Estimates, from a fitted model

# ML-estimated formation enthalpy [eV/atom]; ML-estimated bulk modulus K [GPa]
TiGa₅ (Cmcm) -0.29 90
La3Si -0.49 42
S₂P₃ -0.20 10
TiCuO₃ -2.3 90
Bi₃FO₄ -1.5 51
CuSi -0.04 120
ScO (Pm-3m) -3.2 170
Na₆SiSO₈ -2.3 53
CaCeO₃ -3.6 120
PtSb₃ -0.41 110
ZnBi4O7 -1.3 69
EuI₃ -1.5 17
SbBr₅ -0.47 7.8
Sm₄GeO₈ -3.4 150
Er₂WO₆ -3.3 170
CaTi₀.₁₁Mn₁.₈₉O₅ -2.4 130
NaAl(GeO₃)₂ -2.4 120
TbTa₂Si₂ (I4/mmm) -0.68 140
Nd₄HgSe₇ -1.8 67
SbP₀.₉₅As₀.₀₅O₄ -2.0 42
YbCrO₄Br₀.₇₅I₀.₂₅ -2.4 65
CuAlPd₂ -0.66 170
Ca₃DyS₄Cl -2.4 52
LuMoBrO₄ -2.6 62
Gd₅Cl₁₁ -2.4 34
CaSbF₇ -3.0 26
Ba₂MnO₄ (I4/mmm) -2.7 100
Li₁₆.₄₂Ge₃.₈As₀.₂ -0.35 28
RuSe₀.₁₅S₁.₈₂ (Pa-3) -0.69 180
Fe₂LaAs (Fm-3m) -0.64 90
NaSi₂Cl₉ -1.6 9
MgGeO₂ -2.2 74